# Predictions of a model fitted to DFT for materials that may not exist (not calculations)

Zr3Y electrode on Al2O3; ML-DFT-r2SCAN (remark: a learned potential made the glass); unrelaxed W_sep 3.60 J m-2
Zn2Y (space group Cmcm); ML-DFT-r2SCAN; direction-averaged coefficient of linear thermal expansion (CLTE) at 300 K 16.1 10⁻⁶/K
zinc zirconate (ZnZrO3) (space group R-3), (11-20) surface plane; an ML model of the study of adsorption in HSE06 (starting from r2SCAN's structures); ΔE_F* (HSE06) 0.98 eV
Te24H20O2N8S16 (20-3) (space group P-1); ML-r2SCAN+rVV10; valence band maximum below the vacuum level 5.08 eV
Al2SrSiS6 (space group C2/c); ML-r2SCAN+rVV10; bulk modulus K 35.2 GPa
cesium tetrahydroaluminate (CsAlH4) (space group Pnma); ML-DFT-r2SCAN; static k value 6.21
Cu3CoIn8Ba12 (space group Pn-3m); ML-DFT-r2SCAN; free-carrier plasma frequency 2.04 eV
HfTh3S8 (space group P21/c); ML-DFT-HSE06; predicted VBM–CBM gap 2.34 eV
interface between NiAl(110) and Sr-terminated cubic perovskite-type SrMoO3(001); ML-r2SCAN+rVV10 (remark: this method failed a lab check); work of separation 1.29 J m-2
Lu15Ge11 (space group P63/mcm), Ge_Lu + Lu_Ge antisite pair, charge: 0; ML-DFT-r2SCAN; E_f (close antisite pair) 4.72 eV
La2ZnO4 (space group P21/c); ML-r2SCAN+rVV10; bulk modulus K 117 GPa
Pd3Ge (001) (space group P21212); ML-DFT-r2SCAN; surface energy σ 1.47 J m-2
V2MnBa3GeO12 (space group R-3); ML-DFT-r2SCAN; r2SCAN electronic dielectric constant 4.58
silver metaborate (AgBO2) (space group Cc), oxygen vacancy hopping, ion charge: -2, path: the easiest; ML-r2SCAN on a learned potential's paths; barrier height for migration 0.83 eV
Sn5AsTe4 (space group I4); ML-DFT-HSE06; predicted VBM–CBM gap 0.00 eV
amorphous Mg62Si38 oxynitride with 34% N; an ML model of a learned potential; density 2.85 g/cm3
Ga26NbTi9KO5 (211) (space group I4mm); ML-DFT-r2SCAN; surface energy σ 0.96 J m-2
In5Ir6S2 (space group R-3m); ML-DFT-r2SCAN; shear modulus μ 58 GPa
Ba4NTe2Br (space group R-3m); ML-r2SCAN+rVV10; bulk modulus K 34.4 GPa
AuCuAlY3Te6 (space group P3m1); ML-DFT-HSE06; formation energy from the elements -1.12 eV per atom
amorphous (Nb2O5)0.739(TiO2)0.261; ML-r2SCAN+rVV10 (remark: a learned potential made the glass); tensile modulus 71 GPa
Ti3Cu2Sr2O10 (010) (space group Cmce); ML-DFT-r2SCAN; valence band maximum below the vacuum level 5.19 eV
Cs2LiAlBrCl7 (space group P21/c); ML-r2SCAN and r2SCAN+rVV10; high-frequency dielectric constant ε∞ 2.76
amorphous Si67Al27Sr6 oxide; ML-DFT-HSE06 (remark: a learned potential made the glass); predicted E_gap (incl. tail states) 5.77 eV
β-Ga2O3(100) covered by K; ML-DFT-r2SCAN; specific interfacial energy -1.24 J m-2
ZrBi2O5 (100) (space group Pnma); ML-DFT-r2SCAN; surface energy σ 0.51 J m-2
AlGaN2(10-10) covered by HfSi2; ML-DFT-r2SCAN; specific interfacial energy 0.70 J m-2
bilayer CoPtTe4; ML-r2SCAN+rVV10 (remark: this method failed a lab check); work of separation 0.720 J m-2
CoSO4F (10-1) (space group C2/c), from the bulk band edges; ML-DFT-HSE06; valence band maximum below the vacuum level 9.92 eV
AlPtTa (space group F-43m), 300 K; ML-DFT-r2SCAN; κL (isotopically pure) 53 W m-1 K-1
ZrAg2SeO6 (space group R-3); ML-DFT-r2SCAN; hole effective mass 3.3 mₑ
amorphous Si85Mg8B7 oxynitride with 35% N; ML-r2SCAN with HSE06's shift (remark: a learned potential made the glass; this method failed a lab check); predicted Tauc gap 5.39 eV